Compound & Symmetry & Method & Conduction-electron spin splitting [meV] \\
\hline
Ba₂P₆O₁₇ & P2₁ & ML-r2SCAN with spin–orbit coupling & 0.0 \\
Sr₂BN₂Cl & I4₁32 & ML-r2SCAN with spin–orbit coupling & 0.0 \\
PdSeO₃ & P2₁/m & ML-r2SCAN with spin–orbit coupling & 0.0 \\
LaTlSeS & R3̄m & ML-r2SCAN with spin–orbit coupling & 0.0 \\
Y2(AsO4)(OH)3 & C2/m & ML-r2SCAN with spin–orbit coupling & 0.0 \\
SrCaAg4S4 & Cmce & ML-r2SCAN with spin–orbit coupling & 0.0 \\
Sc₂GeO₅ & C2/c & ML-r2SCAN with spin–orbit coupling & 0.0 \\
Cd4As4S8Br3Cl & Pnma & ML-r2SCAN with spin–orbit coupling & 0.0 \\
TiHSeBr & R3m & ML-r2SCAN with spin–orbit coupling & 34.0 \\
ZnGa2F4 & Fd-3m & ML-r2SCAN with spin–orbit coupling & 0.0 \\
MgP₄Te & Pmn2₁ & ML-r2SCAN with spin–orbit coupling & 0.6 \\
InSb3(VO4)6 & Pc & ML-r2SCAN with spin–orbit coupling & 0.0 \\